According to ML-r2SCAN+rVV10, Rh(001) on Ti5Si3(10−10) (Mn5Si3 structure) (remark: this method failed a lab check) has a reversible work per unit area to separate the interface into two free surfaces of 5.65 J m⁻². According to ML-HSE06 + SOC, GaAs0.0625Sb0.9375/Al0.125Ga0.875As0.125Sb0.875 on In0.375Ga0.625As(110) (remark: this method failed a lab check) has a band offset VBM(GaAs0.0625Sb0.9375) − VBM(Al0.125Ga0.875As0.125Sb0.875) of 0.11 eV. At the ML-r2SCAN+rVV10 level, cubic YRh2(110) on tetragonal CuInS2(101) (remark: this method failed a lab check) shows a work per unit area to separate the interface into two free surfaces of 2.39 J m⁻². According to ML-r²SCAN, the Ni host with Hg solute at T = 900 K has a GB segregation free energy of -0.78 eV.